Machine-learning estimates, not calculations

a film of cubic DyH₂ (110) on C15 LuIr₂ (110) was studied in estimated r²SCAN+rVV10, where its W_sep equals 3.09 J m-2.

Within estimated r²SCAN+rVV10, a film of hexagonal Na₃P (101̄0) on cubic CeO₂ (111) is found to have a W_sep of 0.62 J m-2.

Within estimated r²SCAN+rVV10, Pm-3m ThRh3(100) on Fm-3m Pd(110) is found to have a W_sep of 4.24 J m-2.

Within estimated r²SCAN+rVV10, a film of cubic SrS (100) on rhombohedral RbSmS₂ (0001) is found to have a W_sep of 0.17 J m-2.

a film of hexagonal MnAs (101̄0) on tetragonal Mo₂B (001) was studied in estimated r²SCAN+rVV10, where its W_sep equals 3.23 J m-2.

Within estimated r²SCAN+rVV10, a film of orthorhombic IrSi (011) on cubic PrN (100) (remark: this method failed a lab check: work of separation) is found to have a W_sep of 2.22 J m-2.

Within estimated r²SCAN+rVV10, a film of tetragonal TiAl (001) on hexagonal Pm (0001) is found to have a W_sep of 2.84 J m-2.

Within estimated r²SCAN+rVV10, V(110) on BaF2(110) (fluorite structure) (remark: this method failed a lab check: a work of adhesion's change between two substrates) is found to have a W_sep of 0.69 J m-2.

Within estimated r²SCAN+rVV10, P-31m Ta2N(11-2-1) on P4/mmm NbRu(110) is found to have a W_sep of 4.46 J m-2.

Within estimated r²SCAN+rVV10, a film of cubic BaSnO₃ (110) on orthorhombic LaScO₃ (001) is found to have a W_sep of 3.21 J m-2.

a film of cubic CdTe (110) on cubic SrTiO₃ (100) was studied in estimated r²SCAN+rVV10, where its W_sep equals 0.41 J m-2.

a film of tetragonal NbAs (001) on hexagonal KSnAs (101̄0) was studied in estimated r²SCAN+rVV10 (remark: this method failed a lab check: work of separation), where its W_sep equals 2.03 J m-2.

a film of hexagonal AuSn (101̄0) on tetragonal Nb₅Se₄ (110) was studied in estimated r²SCAN+rVV10, where its W_sep equals 1 J m-2.

a film of tetragonal Sn (110) on orthorhombic LaAsTe (100) was studied in estimated r²SCAN+rVV10 (remark: this method failed a lab check: work of separation), where its W_sep equals 1.06 J m-2.

Within estimated r²SCAN+rVV10, P-3m1 Ta2C(0001) on R-3m KPrS2(0001) (remark: this method failed a lab check: work of separation) is found to have a W_sep of 0.46 J m-2.

Within estimated r²SCAN+rVV10, a film of hexagonal Co (101̄1) on tetragonal TiAl₃ (001) is found to have a W_sep of 4.2 J m-2.